Estimates for ideal, clean interfaces

We ran surrogate r²SCAN+rVV10 on body-centered tetragonal In(001) on top of fluorite-type NiSi2(111) and found that its work of separation per unit area is 1.43 J/m2. When rock-salt InTe(100) on top of orthorhombic ScGe(010) is calculated with surrogate r²SCAN+rVV10, the work of separation per unit area is 1.15 J/m2. We ran surrogate r²SCAN+rVV10 on D03 Fe3Al(111) on top of cubic Pd3Sn(110) and found that its work of separation per unit area is 3.83 J/m2. We ran surrogate r²SCAN+rVV10 on cubic TiN(100) on top of hexagonal Tc(0001) and found that its work of separation per unit area is 2.9 J/m2. When NiAl(110) on SrHfO3(001) (orthorhombic perovskite structure) is calculated with surrogate r²SCAN+rVV10 (remark: this method failed a lab check: a work of adhesion's change between two substrates), the interface separation energy is 1.45 J/m2. We ran surrogate r²SCAN+rVV10 on cubic SrO(100) on top of α-Cr2O3(01-12) and found that its work of separation per unit area is 2.35 J/m2. We ran surrogate r²SCAN+rVV10 on hcp Lu(0001) on top of L12 Ni3Si(111) and found that its work of separation per unit area is 3.99 J/m2. We ran surrogate r²SCAN+rVV10 on P-31m Ta2N(10-10) on R-3c LaAlO3(10-14) (remark: this method failed a lab check: work of separation) and found that its work of separation per unit area is 1.9 J/m2. When hexagonal Ru(0001) on top of L12 VRh3(100) is calculated with surrogate r²SCAN+rVV10, the work of separation per unit area is 5.49 J/m2. We ran surrogate r²SCAN+rVV10 on Pmn21 WTe2(001) on C2/c Nb2O5(001) (remark: this method failed a lab check: work of separation) and found that its work of separation per unit area is 0.26 J/m2. When cubic MgPd(100) on top of α-Ti3SiC2(10-12) is calculated with surrogate r²SCAN+rVV10, the work of separation per unit area is 3.3 J/m2. When hexagonal LaCu2(0001) on top of WC-type MoP(10-11) is calculated with surrogate r²SCAN+rVV10, the work of separation per unit area is 3.06 J/m2. When Pm-3m Fe4N(110) on Fm-3m NaI(110) is calculated with surrogate r²SCAN+rVV10 (remark: this method failed a lab check: work of separation), the work of separation per unit area is 0.65 J/m2. We ran surrogate r²SCAN+rVV10 on Pm-3m TaIr3(111) on P-6m2 TaN(10-10) and found that its work of separation per unit area is 3.13 J/m2. When trigonal Ta2C(10-10) on top of rhombohedral Ni3C(11-23) is calculated with surrogate r²SCAN+rVV10, the work of separation per unit area is 5.89 J/m2. When hexagonal Sc5Ge3(0001) on top of cubic AlP(111)B is calculated with surrogate r²SCAN+rVV10 (remark: this method failed a lab check: work of separation), the work of separation per unit area is 2.44 J/m2.